Estimates, from a fitted model

# ML-estimated enthalpy of formation [eV per atom]; ML-estimated shear modulus μ [GPa]; ML-estimated bulk modulus [GPa]; ML-estimated thermal conductivity [W m⁻¹ K⁻¹]
AuIr2 0.22, 102, 280, 52
YTe2 -1.34, 28.8, 61, 21
CrSc2F5 [#2] -3.44, 39.9, 75, 3.4
Ag2RuO3 -0.66, 24.6, 120, 2.9
Fe2DySi -0.49, 66, 120, 4.6
LiSe -1.04, 16.2, 27, 1.6
HfAl0.44Zn2.56 -0.34, 60, 110, 28
NdTeClO3 -2.37, 24.6, 53, 1.3
Al4SiSe4 -0.81, 25.0, 44, 2.1
VTlNd4Ge4O17 -2.71, 44.8, 110, 1.7
NBr 0.23, 4.25, 7.5, 2.0
V2Pr2O2 -1.97, 53, 110, 4.5
Al2HoSI3Cl12 -1.28, 4.79, 10, 0.72
Ag9KTe5 -0.23, 11.9, 44, 0.21
LaNaRb2Cl6 -2.44, 9.2, 18, 0.79
Pt0.0134Rh0.6566Se2 -0.44, 52, 90, 3.7
CaSb4 -0.42, 18.0, 35, 6.7
Eu4CrBeO10 -3.04, 51, 130, 2.6
La2N3 -1.25, 48.8, 100, 3.1
Ca2Cu5F14 [C2/c] -2.56, 30.4, 65, 2.3
Pd2Ag4La2S2O11 -1.59, 22.2, 73, 1.4
Eu2NiGe2Te6O -0.95, 17.1, 36, 0.73
PC 0.12, 101, 110, 100
Zn1.99Mn0.01SiH2O5 -2.01, 26.6, 75, 4.3
NaTe -0.80, 8.6, 18, 1.0
PdIn6Ca5 -0.58, 23.4, 46, 21
NdP3 -0.91, 38.7, 70, 2.6
SnCu2FeTe4 -0.18, 19.5, 48, 2.6
TlO -0.78, 18.6, 59, 2.0
YbIO -2.75, 23.5, 40, 2.7
Cs3PS3 [#161] -1.21, 6.3, 15, 0.53
Mo23N6 -0.14, 89, 290, 21